- ZnTiP2O8 (space group C2/m, #12): ML-DFT-r2SCAN electronic permittivity 3.7